Machine-learning estimates, not calculations

crystal  system  theory  remark  transition level above valence band (-1/-2) [eV]
ferroelectric orthorhombic HfO₂  (Feᵢ–Oᵢ) defect complex  ML-estimated HSE  shallow levels aren't counted  3.96